{"formula": "platinum silicide (100) [Pnma] on top of strontium zirconate (010) [Pnma], coincidence cell 2", "xc": "ML-r²SCAN+rVV10", "remark": "this method failed a lab check", "work of separation W_sep [J/m^2]": 1.8}
{"formula": "C2/m BiS2(10-1) on P-3m1 La2O3(0001)", "xc": "ML-r²SCAN+rVV10", "remark": "this method failed a lab check", "work of separation W_sep [J/m^2]": 0.7}
{"formula": "Pd3Sn (111) [Pm-3m] on top of InGaAs2 (100) [P-4m2] [zincblende (110)]", "xc": "ML-r²SCAN+rVV10", "remark": "this method failed a lab check", "work of separation W_sep [J/m^2]": 1.7}
{"formula": "Cm InGa3N4(010) [wurtzite (11-20)] on F-43m CuBr(110)", "xc": "ML-r²SCAN+rVV10", "remark": "this method failed a lab check", "work of separation W_sep [J/m^2]": 0.9}
{"formula": "tantalum (100) [Im-3m] on top of molybdenum dioxide (100) [P4_2/mnm]", "xc": "ML-r²SCAN+rVV10", "remark": "this method failed a lab check", "work of separation W_sep [J/m^2]": 3.7}
{"formula": "V2GaC (0001) [P6_3/mmc] on top of neodymium monosulfide (100) [Fm-3m]", "xc": "ML-r²SCAN+rVV10", "remark": "this method failed a lab check", "work of separation W_sep [J/m^2]": 2.1}
{"formula": "zinc sulfide (110) [F-43m] on top of ZrMo2 (110) [Fd-3m]", "xc": "ML-r²SCAN+rVV10", "remark": "this method failed a lab check", "work of separation W_sep [J/m^2]": 2.7}
{"formula": "LaMg (100) [Pm-3m] on top of holmium nitride (100) [Fm-3m]", "xc": "ML-r²SCAN+rVV10", "remark": "this method failed a lab check", "work of separation W_sep [J/m^2]": 1.3}
{"formula": "niobium dioxide (100) [I4_1/a] on top of lithium hydride (100) [Fm-3m]", "xc": "ML-r²SCAN+rVV10", "remark": "this method failed a lab check", "work of separation W_sep [J/m^2]": 0.7}
{"formula": "TmIn3 (110) [Pm-3m] on top of MgAl2C2 (0001) [P-3m1]", "xc": "ML-r²SCAN+rVV10", "remark": "this method failed a lab check", "work of separation W_sep [J/m^2]": 1.2}
{"formula": "aluminum arsenide (100) [F-43m] on top of tantalum dioxide (100) [P4_2/mnm]", "xc": "ML-r²SCAN+rVV10", "remark": "this method failed a lab check", "work of separation W_sep [J/m^2]": 1.4}
{"formula": "copper tungsten sulfide (001) [I-42m] on top of copper aluminum disulfide (101) [I-42d]", "xc": "ML-r²SCAN+rVV10", "remark": "this method failed a lab check", "work of separation W_sep [J/m^2]": 0.3}
{"formula": "titanium dioxide (110) [P4_2/mnm] on top of SrNiF6 (11-20) [R-3m]", "xc": "ML-r²SCAN+rVV10", "remark": "this method failed a lab check", "work of separation W_sep [J/m^2]": 0.6}
{"formula": "tungsten disilicide (001) [I4/mmm] on top of HZO (101) [P-1] [baddeleyite (-101)]", "xc": "ML-r²SCAN+rVV10", "remark": "this method failed a lab check", "work of separation W_sep [J/m^2]": 1.9}
{"formula": "niobium dioxide (100) [I4_1/a] on top of silicon (111) [Fd-3m], coincidence cell 3", "xc": "ML-r²SCAN+rVV10", "remark": "this method failed a lab check", "work of separation W_sep [J/m^2]": 1.8}
{"formula": "aluminum antimonide (110) [F-43m] on top of barium stannate (110) [Pm-3m]", "xc": "ML-r²SCAN+rVV10", "remark": "this method failed a lab check", "work of separation W_sep [J/m^2]": 1.8}
{"formula": "InGaP2 (100) [P-4m2] [zincblende (110)] on top of copper(I) bromide (110) [F-43m]", "xc": "ML-r²SCAN+rVV10", "remark": "this method failed a lab check", "work of separation W_sep [J/m^2]": 1.1}
{"formula": "Pnma YCuS2(100) on I-4 Cu2ZnSnS4(100)", "xc": "ML-r²SCAN+rVV10", "remark": "this method failed a lab check", "work of separation W_sep [J/m^2]": 0.7}
{"formula": "Cmc21 Bi2SiO5(110) on Fm-3m GeTe(100), fit 2", "xc": "ML-r²SCAN+rVV10", "remark": "this method failed a lab check", "work of separation W_sep [J/m^2]": 0.7}
{"formula": "barium orthostannate (001) [I4/mmm] on top of Cu2SiSe3 (010) [Cc]", "xc": "ML-r²SCAN+rVV10", "remark": "this method failed a lab check", "work of separation W_sep [J/m^2]": 0.8}
{"formula": "cobalt monosilicide (100) [P2_13] on top of sodium chloride (100) [Fm-3m]", "xc": "ML-r²SCAN+rVV10", "remark": "this method failed a lab check", "work of separation W_sep [J/m^2]": 0.5}
{"formula": "calcium sulfide (100) [Fm-3m] on top of bismuth selenide (0001) [R-3m]", "xc": "ML-r²SCAN+rVV10", "remark": "this method failed a lab check", "work of separation W_sep [J/m^2]": 0.3}
{"formula": "BaNbO3 (100) [Pm-3m] on top of lead zirconate (100) [Pbam]", "xc": "ML-r²SCAN+rVV10", "remark": "this method failed a lab check", "work of separation W_sep [J/m^2]": 1.3}
{"formula": "barium stannate (110) [Pm-3m] on top of TaRu (101) [P4/mmm]", "xc": "ML-r²SCAN+rVV10", "remark": "this method failed a lab check", "work of separation W_sep [J/m^2]": 3.4}